Estimates, from a fitted model

Columns: ML-estimated elastic modulus [GPa]; ML-estimated volume per atom [Å^3]; ML-estimated formation enthalpy [eV/atom]
CoDyMoC3 is 269 11.67 -0.30
hexagonal LuLa2 [P6/mmm] is 46.0 34.4 -0.07
HfGe0.05Si0.95O4 is 295 10.70 -3.53
Al6P is 104 18.20 -0.14
Ca12N7 is 68 21.1 -0.88
Zr3InCN is 243 15.77 -1.21
Ti6AlPCo4 [P63/mmc] is 204 13.87 -0.59
K0.01Na0.99F is 72 12.57 -2.99
NbTaAl2O8 [P42/mnm] is 299 10.28 -3.21
GdMoGe is 142 20.1 -0.58
tetragonal Tb2S [P4/nmm] is 98 24.7 -1.52
LaCr4Sb12 is 107 23.7 -0.25
Cu2Al0.01Ge0.99Se3 is 62 21.7 -0.30
ZrTiWC3 is 470 11.12 -0.75
ScB2Sb2 is 129 17.60 -0.38
Pt3.03Ru0.97 is 292 14.67 0.04
Zr2V2C3N is 403 10.98 -0.97
cubic Nb0.99Ti0.01C [Fm-3m] is 478 11.02 -0.73
Ti0.54Nb0.22Mo0.24N0.8As0.2 is 369 11.34 -1.24
Gd2Co2C3 is 165 13.68 -0.37
Ru3Si [Fm-3m] is 314 13.13 -0.27
ErAl2W is 173 18.44 -0.30
Ti0.9Al0.1B is 411 10.62 -0.92
cubic YSi6 [Pm-3m] is 115 18.79 -0.07
Ta5ZrC6 is 510 11.19 -0.80
Hf0.92Ni0.08C0.967 is 425 12.32 -1.03
Sn0.3Ge0.7 is 86 25.9 0.03
CaCeCo2AgGe3 is 125 18.66 -0.53
Zn3Bi2 is 40.1 25.7 -0.02
Cr2Se is 93 15.17 -0.36
Ta0.7V0.3C is 505 10.56 -0.68
Ti0.7Hf0.3Sn is 143 20.5 -0.45